Machine-learning estimates, not calculations

Q: What does surrogate HSE06 give for F on O's site next to a vacancy of O in ceria (CeO2) in Fm-3m (remark: shallow levels aren't counted)?
A: The charge-state transition level (+2/+1) referenced to the VBM is 2.76 eV.

Q: What does estimated HSE06 give for a Br–Li defect pair (Br_O–Liᵢ) in alpha-quartz silicon(IV) oxide (remark: shallow levels aren't counted)?
A: The charge-state transition level (+2/0) referenced to the VBM is 4.21 eV.

Q: What does ML-predicted HSE06 give for a Si–Li defect pair (Si_N–Liᵢ) in wurtzite gallium mononitride in No. 186 (remark: shallow levels aren't counted)?
A: The charge-state transition level (+1/0) referenced to the VBM is 1.02 eV.

Task: estimate the surrogate HSE06 result for a C–Si defect pair (C_Ga–Si_Ga) in monoclinic gallium sesquioxide (remark: shallow levels aren't counted).
Answer: charge-state transition level (+3/+2) referenced to the VBM 0.17 eV

Q: What does estimated HSE06 give for an Al–O defect pair (Al_O–Oᵢ) in rhombohedral lanthanum aluminium oxide (remark: shallow levels aren't counted)?
A: The charge-state transition level (-1/-3) referenced to the VBM is 4.19 eV.

Task: estimate the estimated HSE06 result for an In–N defect pair (In_Si–Nᵢ) in 4H-carborundum (remark: shallow levels aren't counted).
Answer: charge-state transition level (0/-1) referenced to the VBM 1.71 eV

Task: estimate the ML-predicted HSE06 result for a Mg–vacancy defect pair (Mg_Zr–V_Zr) in m-zirconium(IV) oxide (remark: shallow levels aren't counted).
Answer: charge-state transition level (-2/-4) referenced to the VBM 2.23 eV

Task: estimate the ML-estimated HSE06 result for Sr on Si's site next to a vacancy of N in beta-Si3N4 in P63/m (remark: shallow levels aren't counted).
Answer: charge-state transition level (-2/-3) referenced to the VBM 4.67 eV

Q: What does ML-estimated HSE06 give for a B–Mn defect pair (B_Si–Mn_Si) in orthorhombic disilicon dinitride oxide in No. 36 (remark: shallow levels aren't counted)?
A: The charge-state transition level (-1/-2) referenced to the VBM is 3.38 eV.

Task: estimate the estimated HSE06 result for an Ag–N defect pair (Ag_Si–Nᵢ) in diamond cubic elemental silicon in No. 227 (remark: shallow levels aren't counted).
Answer: charge-state transition level (0/-1) referenced to the VBM 0.78 eV

Q: What does surrogate HSE06 give for a Sr–Na defect pair (Sr_Al–Naᵢ) in zinc blende aluminium arsenide (remark: shallow levels aren't counted)?
A: The charge-state transition level (+1/0) referenced to the VBM is 0.19 eV.

Task: estimate the surrogate HSE06 result for a F–La defect pair (F_O–La_Hf) in monoclinic hafnium(IV) oxide in No. 14 (remark: shallow levels aren't counted).
Answer: charge-state transition level (+1/0) referenced to the VBM 0.51 eV